Compound; Method; Remark; Predicted Tauc gap [eV]
Ba0.71Zr0.16B0.13O1.23 glass; ML-r2SCAN with HSE06's shift; "a learned potential made the glass; this method failed a lab check"; 4.37